Ga1 I12 Li1 Pb3 Rb2 (P2₁/c), (111) surface plane / ML-r2SCAN+rVV10 / surface formation energy: 0.18 J m-2
Cr2 O4 Zn1 (I4₁/amd), (001) surface plane / ML-DFT-r2SCAN / surface formation energy: 1.68 J m-2
Ga3 O5 (C2/c), (310) surface plane / ML-DFT-r2SCAN / surface formation energy: 1.02 J m-2
Ca2 Cu2 H6 Nb3 Pd2 (P4mm), (001) surface plane / ML-DFT-r2SCAN / surface formation energy: 1.02 J m-2